# Properties predicted by machine learning for materials that may not exist

When monoclinic C9H17NO3 [P21, No. 4] is calculated with ML-r2SCAN+rVV10, the electron band mass is 6 m_0.
We ran ML-r2SCAN+rVV10 on Fe(110) on top of NaTaO3(120) (remark: this method failed a lab check) and found that its separation work is 1.4 J m-2.
When In0.25Al0.75P/Si0.96875Sn0.03125 on GaAs(001) is calculated with ML-HSE06+SOC (remark: this method failed a lab check), the conduction band offset ΔEc (positive if lower in In0.25Al0.75P) is -0.4 eV.
We ran ML-r2SCAN+D3 on amorphous S13Ge73Te14 (remark: a learned potential made the glass) and found that its energy of formation is 0.0 eV/atom.
When cubic LaScF6 [Fm-3m, No. 225] is calculated with ML-HSE06, the estimated Eg is 9.3 eV.
When monoclinic Ta4Si2Sn2Ir3Au(110) surface [C2/c, No. 15] is calculated with ML-r2SCAN, the specific surface energy is 2.1 J m-2.
When monoclinic S2OF5(100) surface [C2/m, No. 12] (from the bulk band edges) is calculated with ML-r2SCAN, the valence band maximum below the vacuum level is 7.6 eV.
When the point defect W_{H} in monoclinic C3H5LiO4 [P21/c, No. 14] is calculated with ML-DD-RSH-CAM (remark: further charges may be stable), the (0/1+) CTL above the VBM is 5.4 eV.
When amorphous Si23As6Se23S48 is calculated with ML-HSE06 (remark: a learned potential made the glass), the estimated bandgap energy with band tails omitted is 3.2 eV.
We ran an ML model of the study of adsorption in HSE06+D4 (starting from r2SCAN+rVV10's structures) on triclinic Sc4BeZnSeS7(001) surface [P-1, No. 2] and found that its ΔE_ads(CO) at the HSE06-D4 level is -0.7 eV.
When tetragonal BaHo2O2(301) surface [I4/mmm, No. 139] is calculated with ML-r2SCAN, the work function is 2.6 eV.
When interstitial H in LaCrN3 [C2/c] (in the growth that favours it most) is calculated with ML-r2SCAN with HSE06 band edges (remark: further charges may be stable), the defect formation enthalpy with the Fermi energy at midgap is 0.3 eV.